{"compound": "BiAgSiS4", "space_group": "Imma", "method": "ML-r2SCAN+rVV10 and r2SCAN", "e⁻ polaron binding energy [meV]": 27}
{"compound": "intermetallic YZr3In4", "space_group": "Cmmm", "method": "ML-DFT (r2SCAN)", "θD [K]": 297}
{"compound": "intermetallic Sc2Rh5Zn4", "space_group": "Fmmm", "method": "ML-DFT (r2SCAN)", "reflectance at 550 nm [%]": 56}
{"compound": "Zn2AuGa", "space_group": "P4/m", "method": "ML-DFT (r2SCAN)", "interband ε2 at 0.75 eV": 76}
{"compound": "CuH4As2O4", "space_group": "Pbca", "method": "ML-r2SCAN+rVV10 shifted to the HSE06 gap", "n at 589 nm": 1.8}
{"compound": "ordered CoTe0.5S1.5", "space_group": "C2/m", "method": "ML-r2SCAN+rVV10", "reflectance at 650 nm [%]": 48}
{"compound": "SrCaIn2Ge2", "space_group": "P4mm", "method": "ML-DFT (r2SCAN)", "minimum unscreened ħω_p over polarizations [eV]": 2.5}
{"compound": "MnH2I2", "space_group": "C2/m", "method": "ML-r2SCAN+U+rVV10", "electron effective mass along the c axis [m₀]": 4}